# Surrogate-model predictions for possibly hypothetical materials (not simulated directly)

Within ML-r2SCAN+rVV10, melt-quenched amorphous Se-Sb-S-Sn (20 at.% Sb, 10 at.% S and 7 at.% Sn, balance Se) (remark: a learned potential made the glass) is found to have a mass per unit volume of 4.8 g cm⁻³.
Within ML-r2SCAN, the (111) surface of orthorhombic CuAuS [Pbcm] is found to have a γ_surf of 0.4 J/m2.
triclinic BaCu2GeTe3S [P1] was studied in ML-r2SCAN+rVV10, where its shear elastic modulus equals 15 GPa.
tetragonal BaSr2Se3O12 [I41/a] was studied in ML-HSE06, where its optical permittivity ε_opt equals 2.8.
Within ML-r2SCAN+rVV10, the (01-15) surface of rhombohedral Mg5Pd4Fe4 [R-3m] is found to have a γ_surf of 1.6 J/m2.
melt-quenched amorphous aluminum zinc phosphorus calcium oxide (Al0.44Zn0.27P0.15Ca0.14O1.445) was studied in ML-r2SCAN+rVV10 (remark: a learned potential made the glass), where its mass per unit volume equals 3.5 g cm⁻³.
Within ML-r2SCAN, triclinic ordered K0.5Na0.5Ba3NbO6 [P-1] is found to have a bulk modulus B_0 of 80 GPa.
Within ML-HSE06 on a learned potential's paths, V_Ca migration in orthorhombic CaZn3S4 [Pmn21] (ion charge: 1, path: the easiest) is found to have a diffusion energy barrier of 0.7 eV.
monoclinic AgNiPd2O6 [C2/m] was studied in ML-r2SCAN+U, where its bulk modulus B_0 equals 79 GPa.
Within ML-r2SCAN+rVV10 with HSE06 band edges, the Ni (110)/monolayer ZrS3 junction (remark: this method failed a lab check) is found to have a Schottky barrier height for electrons of 0.3 eV.
Within ML-r2SCAN, tetragonal NiRuTaO6 [P42nm] is found to have a m_e* of 3 m₀.
Within ML-r2SCAN, Y-doped W at 600 K is found to have a free energy change per solute atom on segregation from the bulk to grain boundaries of -1.9 eV.
monoclinic Mg4V2O9 [C2/c] was studied in ML-r2SCAN+U and HSE06, where its optical permittivity ε_opt equals 3.6.
Within ML-r2SCAN, α-KYW2O8 is found to have a static dielectric constant κ of 13.
The (10-11) surface of rhombohedral GdCl3 [R-3] (from the bulk band edges) was studied in ML-r2SCAN+rVV10, where its ionization potential equals 8.6 eV.
triclinic Li3Cd3P2S8 [P1] was studied in ML-r2SCAN, where its static dielectric constant κ equals 8.
Within ML-HSE06 with spin–orbit coupling, AlAs1−xSbx (x = 0.8125)/GaSb on GaP(001) (remark: this method failed a lab check) is found to have a valence band step from GaSb to AlAs0.1875Sb0.8125 of -0.6 eV.
The point defect V_Ga in orthorhombic GaSBr [Pnnm] (Δμ at the growth limit of lowest defect ΔH_f) was studied in ML-r2SCAN+rVV10 with HSE06 band edges (remark: further charges may be stable), where its midgap formation energy equals 2.2 eV.
Within ML-r2SCAN+rVV10, Mn2S [R-3m] is found to have a predicted band gap E_g of 0.0 eV.
Within ML-r2SCAN+rVV10 with HSE06 band edges, the Co (0001)/NaTaO3 (120) (orthorhombic perovskite type) interface is found to have a Schottky barrier height for electrons of 0.3 eV.
Within ML-r2SCAN, the neutral point defect V_La in tetragonal La2FePt3As4 [P-4m2] (La-rich conditions) is found to have a formation energy of 4.5 eV.
Within ML-r2SCAN, zincblende Sn0.5Si0.5 (temperature: 300) is found to have an isotropic average of the lattice thermal conductivity tensor at 300 K without isotopic disorder (phonon Boltzmann equation, r2SCAN meta-GGA) of 103 W/(m K).
Within ML-r2SCAN, a-SiO2/a-HfO2 (oxide layer: 50% Ca + 50% P) (remark: a learned potential made the glass; this method failed a lab check; the HfO2 is largely crystalline) is found to have a gate threshold voltage shift of -0.56 V.
Within ML-HSE06, trigonal Lu2CAt2 [P-3m1] is found to have a predicted band gap E_g of 0.7 eV.
RbSmGeS4 [P212121] was studied in ML-r2SCAN and r2SCAN+rVV10, where its static dielectric constant κ equals 9.
BaSnO3/KNbO3 on AgTa0.25Nb0.75O3(001) was studied in an ML model of a dielectric-dependent hybrid with spin–orbit coupling (remark: this method failed a lab check), where its conduction band step from BaSnO3 to KNbO3 equals -0.3 eV.
melt-quenched amorphous H-Na-Hf (38 at.% Na and 7 at.% Hf, balance H, density 2.353 g/cm³) was studied in ML-r2SCAN+rVV10 (remark: a learned potential made the glass), where its formation energy relative to the pure elements equals -0.3 eV per atom.
Within ML-r2SCAN+rVV10, the Ni (111)/Ti2N (110) (anti-rutile type) interface (remark: this method failed a lab check) is found to have a work of separation of 3.8 J/m2.
The (001) surface of tetragonal Sn5Co2Ir [I4/mcm] was studied in ML-r2SCAN, where its workfunction equals 4.3 eV.
rhombohedral Ta3Nb2Mo2 [R-3m] was studied in ML-r2SCAN, where its bare plasma frequency ω_pl equals 6.4 eV.
Within ML-r2SCAN, tetragonal Sc7W8 [P42/mnm] is found to have a bulk modulus B_0 of 133 GPa.
Within ML-r2SCAN, tetragonal Zr3Sc4V3As5N3 [P4/mmm] is found to have a bare plasma frequency ω_pl of 2.3 eV.